Machine-learning estimates, not calculations

With surrogate r²SCAN+rVV10, we obtain for Cmcm ZrSi2(021) on P-6m2 MoP(10-10) an ideal work of separation (W_sep) of 2.17 J/m^2.